Formula & Symmetry & System & Method & Remark & Result \\
\hline
NaMnMoO5 & P-3m1 & neutral O vacancy, O-rich & ML-r2SCAN & - & defect formation energy 3.2 eV \\
Ca3Ga7Au & P63/mmc & - & ML-r2SCAN & - & shear modulus 39 GPa \\
Nb solute in Co at 550 K & - & - & ML-r2SCAN & - & free energy change per solute atom on segregation from the bulk to grain boundaries -0.5 eV \\
amorphous In–Al–Si–La–O (11.5 at.% In, 9.6 at.% Al, 8.8 at.% Si, 8.4 at.% La and 61.8 at.% O) & - & - & ML-r2SCAN+rVV10 & a learned potential made the glass & ρ 4.9 g/cm³ \\
amorphous Si–Ca–O–N (28.5 at.% Si, 14.7 at.% Ca, 27.3 at.% O and 29.6 at.% N) & - & - & ML-r2SCAN & a learned potential made the glass & static relative permittivity ε$_{r}$ 10 \\
monoclinic C$_{4}$H$_{6}$F$_{4}$O$_{2}$ & P2$_{1}$/c, #14 & - & ML-r2SCAN+rVV10 & without LO-TO splitting & top zone-centre optical mode 3074 cm-1 \\
(100) tetragonal CeAs$_{4}$S$_{12}$ surface & P4/nbm, #125 & - & ML-r2SCAN & - & VBM depth below vacuum 6.2 eV \\
(102) monoclinic Bi$_{3}$SmS$_{6}$ surface & P2$_{1}$/m, #11 & - & ML-r2SCAN+rVV10 & - & E$_{surf}$ 0.5 J m⁻² \\
(0001) trigonal terbium oxyselenide surface & P$\bar{3}$m1, #164 & - & ML-r2SCAN & - & E$_{surf}$ 1.1 J m⁻² \\
amorphous Hf69Mg17Y11Al3 oxide & - & - & ML-r2SCAN with HSE06's shift & a learned potential made the glass; this method failed a lab check & estimated Tauc band gap 5.6 eV \\
rhombohedral KSn$_{2}$P$_{3}$O$_{12}$ & R$\bar{3}$c, #167 & migration of the Sn vacancy, ion charge: 1, path: the easiest & ML-HSE06 on a learned potential's paths & - & activation energy for migration 2.2 eV \\
V & Im-3m & dilute Mn solute & ML-r2SCAN & - & solution energy relative to the elemental solute -0.3 eV \\
tetragonal W$_{8}$Ru$_{9}$Fe$_{3}$V$_{4}$ & I$\bar{4}$m2, #119 & - & ML-r2SCAN & - & estimated bandgap 0.0 eV \\
NaAl2SnP3 & R3m & Na vacancy & ML-DD-RSH-CAM & further charges may be stable & donor level (1+/0) above E$_{v}$ 0.0 eV \\
hexagonal SrZnCO$_{3}$F$_{2}$ & P6$_{3}$/m, #176 & substitutional S impurity at the F site & ML-HSE06 & further charges may be stable & acceptor level (0/1-) above E$_{v}$ 3.0 eV \\
amorphous Mg55Ge27Ti18 oxide & - & - & ML-r2SCAN with HSE06's shift & a learned potential made the glass; this method failed a lab check & estimated Tauc band gap 4.6 eV \\